Estimates, from a fitted model

ML-estimated ΔH_f [eV/atom]:
Tb₂Zn₃H₁₂: -0.28
Pt₇Al: -0.33
Lu7Se10: -2.0
LaO2: -3.3
GdS₀.₁Se₀.₉I: -1.9
IrBr₄: -0.32
CeZn₄: -0.33
CIr: 0.21
CoSn4: -0.09
CsBeCoF₆: -2.9
Ca2.2Y0.36F0.8: -1.5
RbSc₂F₇: -4.0
SrCrAg₄Bi₂O₉: -1.3
TlLi₂Se₂: -0.9
Cd₀.₈Al₀.₂O: -1.8
WO (Fm3̄m, #225): -1.0